# Neural-network predictions for real and hypothetical materials

At the ML-HSE06+SOC level, an AlAs/Si0.1875Ge0.6875Sn0.125 heterostructure, (001) orientation, at the in-plane lattice constant of Ge (remark: this method failed a lab check) shows a valence band offset ΔEv (positive if lower in Si0.1875Ge0.6875Sn0.125) of -1.3 eV.
According to ML-HSE06+SOC, GaAs/In0.0625Al0.9375P on AlAs0.9375Sb0.0625(001) (remark: this method failed a lab check) has a valence band offset ΔEv (positive if lower in In0.0625Al0.9375P) of 0.8 eV.